Properties predicted by machine learning (not calculations).

With ML-r2SCAN meta-GGA, we obtain for the neutral B vacancy (V_B) in ScTi5B3 (Pmn21) a total magnetic moment difference (cell with one vacancy minus perfect cell) of 0.049 μ_B. Calculations on the neutral Sr vacancy (V_Sr) in LiSrSb2 (P4/nmm) with ML-r2SCAN+rVV10 yield a total magnetic moment difference (cell with one vacancy minus perfect cell) of 0.001 μ_B. With ML-r2SCAN meta-GGA, we obtain for the neutral N vacancy (V_N) in CdScHfN3 (C2/m) a total magnetic moment difference (cell with one vacancy minus perfect cell) of -0.005 μ_B. Calculations on the neutral Al vacancy (V_Al) in AlSbN2O4F10 (P-6m2) with ML-r2SCAN+rVV10 yield a total magnetic moment difference (cell with one vacancy minus perfect cell) of 1.157 μ_B. Calculations on the neutral La vacancy (V_La) in YLaPd2In4 (Amm2) with ML-r2SCAN meta-GGA yield a total magnetic moment difference (cell with one vacancy minus perfect cell) of 0.002 μ_B. Calculations on the neutral Ni vacancy (V_Ni) in NiPt (P4/mmm) with ML-r2SCAN meta-GGA yield a total magnetic moment difference (cell with one vacancy minus perfect cell) of -0.939 μ_B. With ML-GGA-PBEsol, we obtain for the neutral Ga vacancy (V_Ga) in La3AgGa3 (C2/m) a total magnetic moment difference (cell with one vacancy minus perfect cell) of 0.008 μ_B. Calculations on a neutral Nb vacancy in Nb2CdSnSSe3 (Cm) with ML-r2SCAN+rVV10 yield a total magnetic moment difference (cell with one vacancy minus perfect cell) of 0.001 μ_B. With ML-r2SCAN meta-GGA, we obtain for a neutral Pd vacancy in Al2Co3Ni3Pd3Pt10 (C2) a total magnetic moment difference (cell with one vacancy minus perfect cell) of -0.392 μ_B. Calculations on the neutral O vacancy (V_O) in Bi6MgNb3O18 (P1) with ML-r2SCAN meta-GGA yield a total magnetic moment difference (cell with one vacancy minus perfect cell) of -0.049 μ_B. Calculations on the neutral O vacancy (V_O) in GaZr7O8 (Fm-3m) with ML-r2SCAN meta-GGA yield a total magnetic moment difference (cell with one vacancy minus perfect cell) of -0.001 μ_B. Calculations on a neutral S vacancy in V3Po2S4 (Cmcm) with ML-HSE06+D3 yield a total magnetic moment difference (cell with one vacancy minus perfect cell) of 0.510 μ_B.